Y5HfAs6 (C2/m) / ML-r2SCAN / Poisson's ratio 0.218
Fe2Pd8Pt4W (Cmm2) / ML-r2SCAN / ΔHf (incl. SOC) -0.15 eV atom⁻¹
CaSb3O(PO4)3 (P21/m) / ML-r2SCAN shifted to the HSE06 gap / optical anisotropy Δn (589 nm) 0.133
AgCoF6 (P-1), calculated at 300 K / ML-r2SCAN / κL along c 5.0 W/(m K)